Machine-learning estimates, not calculations

germanium, H_i-Ni_i pair / ML-HSE06 / binding energy (positive if they attract) (between neutral defects) 0.47 eV
bixbyite In2O3, Mg on In's site next to Te on O's site / estimated HSE06 (remark: shallow levels aren't counted) / +3/+1 level relative to the VBM 1.33 eV
monoclinic ZrO2, 1NN complex of Cd on the Zr sublattice with substitutional Hf on the Zr site / ML-HSE06 / fixed-charge binding energy for Cd_Zr(0) + Hf_Zr(0) → Cd_Zr–Hf_Zr(0) 0.06 eV
hexagonal La2O3, extra O atom between lattice sites and Re substituting for La side by side / ML-predicted HSE06 / binding energy of the pair in charge state -1 0.88 eV
α-Al2O3 (R-3c), Fe on Al's site next to interstitial F / surrogate HSE06 (remark: shallow levels aren't counted) / +1/0 charge-state transition energy above the VBM 1.03 eV
silicon, single Ga atom replacing Si directly beside a single Se atom replacing Si / ML-predicted HSE06 (remark: shallow levels aren't counted) / charge transition level (+1/0) below the conduction band minimum 0.17 eV
baddeleyite-type HfO2, missing O atom next to an extra, interstitial K atom / ML-HSE06 (remark: shallow levels aren't counted) / 0/-1 ionization level above the VBM 5.2 eV
SiC, substitutional Co on the Si sublattice diffusing with a Si vacancy [0], 4H / estimated HSE06 / migration barrier 4.43 eV
SrTiO3 (I4/mcm), fluorine migration by the vacancy mechanism, tetragonal, on O's site, paired with a vacancy of O, charge +3 / estimated r2SCAN / long-range migration barrier 0.88 eV
wurtzite AlN, Re_Al-N_i complex / surrogate HSE06 (remark: shallow levels aren't counted) / transition level above valence band (+2/+1) 1.18 eV
rutile SnO2 (P42/mnm), Y on Sn's site next to interstitial N / ML-estimated HSE06 / binding energy (positive if they attract) (between neutral defects) 2.24 eV
zinc-blende GaP, nearest-neighbour pair of Cl on the P sublattice and substitutional Al on the Ga site / surrogate HSE06 / association energy for Al_Ga(0) + Cl_P(0) → Al_Ga–Cl_P(0) 0.33 eV
β-Ga2O3, nearest-neighbour pair of an interstitial Cr atom and an extra Cu atom between lattice sites / ML-predicted HSE06 / pair binding energy for a Fermi level at the conduction band's bottom 0.66 eV
MgO (Fm-3m), nearest-neighbour pair of one Ti atom in place of a host Mg atom and Sn substituting for Mg / surrogate HSE06 (remark: shallow levels aren't counted) / ε(0/-1) referenced to the valence band edge 6.3 eV
wurtzite GaN, C replacing a Ga atom next to substitutional Hf on the Ga sublattice / ML-predicted HSE06 (remark: shallow levels aren't counted) / thermodynamic charge transition level (+2/+1) from the valence band 2.68 eV
α-quartz SiO2, nearest-neighbour pair of the Si monovacancy and the N-on-O substitution / estimated HSE06 / charge-neutral pair binding energy 3.3 eV